ML estimates for known or invented materials (not calculations):

amorphous Ca67Zr18La15 / ML-r²SCAN (remark: a learned potential made the glass) / E_form 0.2 eV atom⁻¹
junction between β-Ga1.5Al0.5O3 and β-Al0.75In0.5Ga0.75O3, (010) orientation, at the in-plane lattice constant of β-Al0.5In0.5GaO3 / an ML model of a dielectric-dependent hybrid + SOC (remark: this method failed a lab check) / VBO (β-Al0.5Ga1.5O3 relative to β-Al0.75In0.5Ga0.75O3) 0.1 eV
Ti2InHg6GePt2 (I4mm) / ML-r²SCAN / G-modulus 22 GPa
Ba3VSe5 (P63/mcm) / ML-r2SCAN+rVV10 (remark: without LO-TO splitting) / highest phonon wavenumber at q = 0 (without LO–TO splitting) 274 cm-1
ScRbSiAs (P4/nmm), (102) surface / ML-RPBE / H adsorption energy (RPBE) -0.2 eV
Zr5AgN2 (P42/mcm) / ML-PBEsol / G-modulus 77 GPa
Ca2BiCl (I41/amd) / ML-r²SCAN / B0 33 GPa
amorphous As13Te79Se8 / ML-r2SCAN+D3 (remark: a learned potential made the glass) / E_form 0.1 eV atom⁻¹